All results below come from a machine-learned surrogate that estimates what the named method would give; none is a calculation or measurement. Some random noise has been added.

The predicted neutral-pair binding energy (positive when the pair is more stable than its separate neutral parts) for one O atom in an interstitial position and an interstitial Co atom side by side in tetragonal SrTiO3, using surrogate HSE06, is 2.61 eV.
In this work, the segregation energy (minimum dopant energy over interface sites minus its energy within the semiconductor) for Mg occupying one Si site sitting between the YSb film and the Si(001) surface (remark: an idealized interface) at the surrogate r2SCAN level is about -2.4 eV.
The pair stabilization energy (energy saved by combining two neutral defects into a neutral complex) that surrogate HSE06 assigns to the nearest-neighbour pair of Cr at a site normally held by Si and the S interstitial in SiGe (F-43m) is about 1.7 eV.
The defect-pair binding energy for an extra H atom between lattice sites and substitutional Re on the Cu site on neighbouring sites in Cu2O (Pn-3m) (remark: all defects neutral), according to surrogate HSE06, is 2.2 eV.
For the In(101)/Co2Si-type Ni2Si(210) stack with 0.92 ML of O between the layers (remark: not checked against measurements), the work of separation expected from surrogate r2SCAN is 1.1 J/m².
The surrogate r2SCAN number for the segregation energy (final minus initial energy as the dopant leaves the semiconductor interior for the best interface site) of the Ca2N/Si(111) heterointerface hosting C substituting for Si (remark: an idealized interface) is -0.4 eV.
As for Li(110) deposited over 3.8 atoms of H per square nanometre on B-ended aluminium diboride-type TiB2(0001) (remark: this method has passed no lab check, and failed one on pairs that react), the relaxed separation work with surrogate r2SCAN+rVV10 comes out at about 4.05 J/m².
Question: For an overlayer of Cr(110) on rock salt-type TaC(110) with C at 0.57 monolayer coverage at the buried interface (remark: this method has passed no lab check, and failed one on pairs that react), what is the relaxed work of adhesion in surrogate r2SCAN+rVV10? Answer: 3.9 J/m².
The surrogate r2SCAN+rVV10 relaxed separation work for the W(110)/Y2SiO5(-111) (X2 oxyorthosilicate structure) stack with 7.9e14 B atoms per square centimetre between the layers (remark: this method failed a lab check: a work of adhesion's change between two substrates) is 2.0 J/m².
With exchange and correlation described by surrogate HSE06, the association energy (energy released on pairing, with all species neutral) for the F_O substitutional defect and an interstitial Na atom on neighbouring sites in HfO2 (Pca21) is 0.2 eV.
Estimated relaxed interfacial work of separation for Si-ended La2SiO5(010) (X1 oxyorthosilicate structure) covered first with Mn at 10.5 atoms per nm² and then with Au(111) (remark: this method failed a lab check: a work of adhesion's change between two substrates) (surrogate r2SCAN+rVV10): 1.38 J/m².
For the interface between TiAl(101) and baddeleyite-type HfO2(111) containing 7.2 H atoms per square nanometre (remark: this method failed a lab check: a work of adhesion's change between two substrates), the film-substrate work of separation (including relaxation, with the impurity remaining on the surface where it is more stable) at the surrogate r2SCAN+rVV10 level of theory is 1.24 J/m².
With the surrogate r2SCAN functional, the interfacial segregation energy for one Te atom in place of a host Si atom in the interfacial region of Sc/SiGe(110) (remark: an idealized interface) works out to -3.5 eV.
Question: For Ru substituting for Ge and Ru substituting for Si in adjacent positions in the SiGe, ordered as zinc blende (the real alloy is random) lattice, what is the binding energy (drop in energy from two distant neutral defects to one neutral pair) in surrogate HSE06? Answer: 0.6 eV.
Checked the surrogate r2SCAN segregation energy (best interface site versus semiconductor bulk, negative values favour pile-up) for the C49-TiSi2/SiGe(110) heterointerface hosting an interstitial vanadium atom (remark: an idealized interface) and got about -2.8 eV.
